# A fitted model's guesses for real and hypothetical materials (not first-principles results)

| Formula | Space group | Functional | Electron effective mass m* [m_0] |
|---|---|---|---|
| tetragonal H5 Mn1 Rb3 | I4/mcm | ML-r2SCAN meta-GGA | 2.9 |
| monoclinic Cl2 Co1 O6 | Pm | ML-r2SCAN meta-GGA | 19.7 |
| tetragonal ordered In0.8Ga0.2I | I4/m | ML-r²SCAN+rVV10 | 0.30 |
| Fe2WF8 | C2/m | ML-r²SCAN+rVV10 | 10.1 |
| triclinic C20H40N4P2 | P-1 | ML-r2SCAN meta-GGA | 4.0 |
| monoclinic La2 O12 Ta3 Y1 | C2/c | ML-r2SCAN meta-GGA | 3.3 |
| trigonal F6 Li2 Sn1 | P-3m1 | ML-r2SCAN meta-GGA | 0.80 |
| monoclinic Ca1 F8 La2 | C2/m | ML-r²SCAN+rVV10 | 16.2 |
| triclinic Fe1 Sc2 Se1 Te3 | P1 | ML-r²SCAN+rVV10 | 1.71 |
| SiTe2Se2 | P31 | ML-r²SCAN+rVV10 | 0.58 |
| orthorhombic Ag1 As1 K2 | Cmcm | ML-r²SCAN+rVV10 | 0.38 |
| Ca4Nb2O9 | P21/c | ML-r2SCAN meta-GGA | 1.58 |